{"formula": "AlGaSb (37.5% Al)/InAlAs (6.25% In) heterostructure, pseudomorphic on ZnTe(001)", "xc": "ML-HSE06+SOC", "remark": "this method failed a lab check", "CBO (second layer − the first layer) [eV]": -0.44}
{"formula": "Ba4NaLi5Mg9Cu6", "sg": "P-31c", "xc": "ML-DFT-r2SCAN", "bulk modulus B [GPa]": 23.8}
{"formula": "AlPO4", "sg": "P3_121", "case": "C_O", "xc": "ML-r²SCAN with HSE06 band edges", "remark": "further charges may be stable", "(0/−1) CTL above the VBM [eV]": 5.01}
{"formula": "ordered Sn0.25Ge0.75O2", "sg": "Immm", "case": "F_O", "xc": "ML-r²SCAN with HSE06 band edges", "remark": "further charges may be stable", "(+1/0) CTL above the VBM [eV]": 3.24}